At the ML model of the study of a defect (r²SCAN, against HSE06's band edges) level, interstitial oxygen in AgSc7B24O48 (P1, #1) (remark: further charges may be stable) shows a mid-gap defect formation energy in the most favourable chemical-potential limit of 1.8 eV.

At the ML-r²SCAN with HSE06 band edges level, oxygen substituting for selenium in YCuSe2 (C2/m, #12) (in the growth that favours it most) (remark: further charges may be stable) shows a formation energy (EF = Eg/2) of 1.4 eV.

According to an ML model of the study of a defect (r²SCAN+rVV10, against HSE06's band edges), carbon substituting for arsenic in CdSiAs2 (I-42d, #122) (remark: further charges may be stable) has a mid-gap defect formation energy in the most favourable chemical-potential limit of 2.1 eV.

At the ML-r²SCAN+rVV10 with HSE06 band edges level, a scandium-on-selenium antisite defect in Sc3Se5 (C2/m, #12) (in the growth that favours it most) (remark: further charges may be stable) shows a formation energy (EF = Eg/2) of 2.2 eV.

At the ML-r²SCAN with HSE06 band edges level, a vacant oxygen site in CaAc2O4 (Cmmm, #65) (in the growth that favours it most) (remark: further charges may be stable) shows a formation energy (EF = Eg/2) of -1.5 eV.

At the ML model of the study of a defect (r²SCAN, against HSE06's band edges) level, Fe on Al's site in Al2O3 (R-3c) (remark: further charges may be stable) shows a mid-gap defect formation energy in the most favourable chemical-potential limit of 0.7 eV.

At the ML-r²SCAN with HSE06 band edges level, a magnesium-on-germanium antisite defect in Mg2GeO4 (Imma, #74) (in the growth that favours it most) (remark: further charges may be stable) shows a formation energy (EF = Eg/2) of 2.3 eV.

According to ML-r²SCAN+rVV10 with HSE06 band edges, a vacant lead site in PbSi2O5 (Pnma, #62) (in the growth that favours it most) (remark: further charges may be stable) has a formation energy (EF = Eg/2) of 1.7 eV.

According to an ML model of the study of a defect (r²SCAN, against HSE06's band edges), ruthenium substituting for silicon in SiC (P63mc, #186) (remark: further charges may be stable) has a mid-gap defect formation energy in the most favourable chemical-potential limit of 4.2 eV.

According to ML-r²SCAN with HSE06 band edges, a vacant arsenic site in Al7BAs4P4 (R-3m, #166) (in the growth that favours it most) (remark: further charges may be stable) has a formation energy (EF = Eg/2) of 2.4 eV.

At the ML-r²SCAN+rVV10 with HSE06 band edges level, hydrogen substituting for selenium in GaSe (R3m, #160) (in the growth that favours it most) (remark: further charges may be stable) shows a formation energy (EF = Eg/2) of 1.6 eV.

At the ML-r²SCAN with HSE06 band edges level, aluminum substituting for zinc in Zn3SeS2 (Cc, #9) (in the growth that favours it most) (remark: further charges may be stable) shows a formation energy (EF = Eg/2) of -0.2 eV.